Estimated by a model fitted to DFT

* B1 ErAs(100)/L12 PaIr3(100): surrogate r²SCAN+rVV10 work of separation 3.57 J m-2
* cubic ZnSe(110)/cubic RbCl(110): surrogate r²SCAN+rVV10 work of separation 0.27 J m-2
* trigonal TiTe2(0001)/rhombohedral MgTiO3(0001): surrogate r²SCAN+rVV10 (remark: this method failed a lab check: work of separation) work of separation 0.37 J m-2
* hexagonal Ti2AlC(0001)/monoclinic ZnV2O6(10-1): surrogate r²SCAN+rVV10 (remark: this method failed a lab check: work of separation) work of separation 4.41 J m-2
* F-43m AlP(110) on I41/a CaMoO4(101): surrogate r²SCAN+rVV10 work of separation 0.57 J m-2
* tetragonal NbTe4(110)/trigonal CdAs2O6(10-11): surrogate r²SCAN+rVV10 (remark: this method failed a lab check: work of separation) work of separation 0.35 J m-2
* cubic ZnAl2O4(110)/orthorhombic CaSnO3(100): surrogate r²SCAN+rVV10 work of separation 3.22 J m-2
* rhombohedral PtTe(0001)/cubic ScAl3(111): surrogate r²SCAN+rVV10 work of separation 1.18 J m-2
* Ir(111) on TaN-ended Ta2N(−12−11) (ε-Fe2N structure): surrogate r²SCAN+rVV10 (remark: this method has passed no lab check, and failed one on pairs that react) work of separation 5.24 J m-2
* orthorhombic NiGe(001)/cubic KBr(100): surrogate r²SCAN+rVV10 (remark: this method failed a lab check: work of separation) work of separation 0.33 J m-2
* rhombohedral NaRhO2(10-14)/cubic PbTe(100): surrogate r²SCAN+rVV10 work of separation 0.78 J m-2
* cubic YbHg(100)/orthorhombic HfSi(210): surrogate r²SCAN+rVV10 work of separation 2.07 J m-2
* D03-ordered Fe3Al(100)/monoclinic Al2O3(100): surrogate r²SCAN+rVV10 (remark: this method failed a lab check: work of separation) work of separation 1.45 J m-2
* Be(0001)/Ti-terminated Ti5Si3(10−11) interface: surrogate r²SCAN+rVV10 (remark: this method has passed no lab check, and failed one on pairs that react) work of separation 3.01 J m-2
* I4/mmm Ca4As2O(101) on P-3m1 SrMg2Sb2(0001): surrogate r²SCAN+rVV10 work of separation 1.11 J m-2
* tetragonal Nb21S8(110)/face-centered cubic Pt(110): surrogate r²SCAN+rVV10 work of separation 6.25 J m-2
* Fm-3m Au(100) on Pm-3m BaSnO3(110): surrogate r²SCAN+rVV10 (remark: this method failed a lab check: work of separation) work of separation 1.13 J m-2
* Pm-3m YAg(110) on Cmc21 Al4CO4(110): surrogate r²SCAN+rVV10 (remark: this method failed a lab check: work of separation) work of separation 1.64 J m-2
* Zr(0001)/W2B(101) interface: surrogate r²SCAN+rVV10 (remark: this method has passed no lab check, and failed one on pairs that react) work of separation 5.18 J m-2
* Pm-3m SrTl(111) on Fm-3m K2SnCl6(100): surrogate r²SCAN+rVV10 (remark: this method failed a lab check: work of separation) work of separation 1.34 J m-2
* hexagonal MoP(10-11)/face-centered cubic Au(110): surrogate r²SCAN+rVV10 work of separation 2.83 J m-2
* cubic Fe(100)/tetragonal MoSi2(101): surrogate r²SCAN+rVV10 work of separation 4.08 J m-2
* tetragonal CuAu(101)/Cu3Au-type NbIr3(100): surrogate r²SCAN+rVV10 work of separation 3.86 J m-2
* orthorhombic TiGe2(010)/cubic SrTl(111): surrogate r²SCAN+rVV10 work of separation 1.47 J m-2